Estimated by a model fitted to DFT

At the surrogate r²SCAN+rVV10 level, a B2 YbIn(110)/cubic TaIr<sub>3</sub>(100) stack shows a work of separation W<sub>sep</sub> of 3.85 J m⁻². According to surrogate r²SCAN+rVV10, a full-Heusler Co<sub>2</sub>FeAl(111)/cubic AlAs(111)A stack (remark: this method failed a lab check: work of separation) has a work of separation W<sub>sep</sub> of 3.09 J m⁻². At the surrogate r²SCAN+rVV10 level, a tetragonal VNi<sub>3</sub>(101)/body-centered cubic Na(110) stack shows a work of separation W<sub>sep</sub> of 1.73 J m⁻². According to surrogate r²SCAN+rVV10, a CsCl-type PrMg(100)/α-SrBr<sub>2</sub>(001) stack (remark: this method failed a lab check: work of separation) has a work of separation W<sub>sep</sub> of 0.72 J m⁻². At the surrogate r²SCAN+rVV10 level, an orthorhombic LaRh(001)/rhombohedral Bi<sub>2</sub>Te<sub>3</sub>(0001) stack (remark: this method failed a lab check: work of separation) shows a work of separation W<sub>sep</sub> of 1.73 J m⁻². According to surrogate r²SCAN+rVV10, a tetragonal BaNb<sub>7</sub>O<sub>9</sub>(001)/cubic TiRu(110) stack has a work of separation W<sub>sep</sub> of 2.19 J m⁻². According to surrogate r²SCAN+rVV10, a MgCu2-type YPt<sub>2</sub>(111)/body-centered cubic Li(110) stack has a work of separation W<sub>sep</sub> of 2.56 J m⁻². According to surrogate r²SCAN+rVV10, a body-centered cubic Nb(100)/L12 TmIn<sub>3</sub>(100) stack has a work of separation W<sub>sep</sub> of 3.43 J m⁻².